Machine-learning estimates, not calculations

formula, symmetry, system, method, result
4H-SiC, -, Co on interstitial sites with charge +1, ML-r2SCAN, energy barrier for diffusion (excluding formation) 2.23 eV
ZnTe, F-43m, "interstitial As atoms with charge -1, zinc-blende", estimated r2SCAN, migration barrier 0.6 eV
LaAlO3, -, "mobile interstitial Ag, q = 0, rhombohedral", ML-estimated r2SCAN, hopping barrier for long-range diffusion 1.26 eV
InP, F-43m, "interstitial Ge atoms in the 0 charge state, zinc-blende", surrogate r2SCAN, hopping barrier for long-range diffusion 0.85 eV
InGaAs2, P-4m2, "interstitial Pd atoms [+2], ordered zinc-blende", ML-predicted HSE06, hopping barrier for long-range diffusion 0.53 eV
silicon, -, Si-site Se with an adjacent Si vacancy with charge -1, estimated r2SCAN, energy barrier for diffusion (excluding formation) 1.72 eV
ZrO2, -, "Sb(i), q = -1, tetragonal", surrogate HSE06, kinetic barrier to long-range diffusion 0.98 eV
germanium, -, W_Ge-V_Ge pair carrying total charge +1, surrogate r2SCAN, migration barrier 1.64 eV
HfO2, P21/c, "migration of interstitial Ti, monoclinic, charge +1", estimated HSE06, migration enthalpy 2.85 eV
fcc Cu, -, Zn on Cu moving with a neighbouring V_Cu, ML-estimated r2SCAN, migration barrier 0.84 eV
Al2O3, -, "diffusing Sb interstitials in the +1 charge state, θ-phase", ML-estimated r2SCAN, migration energy 0.55 eV
wurtzite BeO, -, Br(i)(+1), ML-estimated HSE06, migration barrier 1.73 eV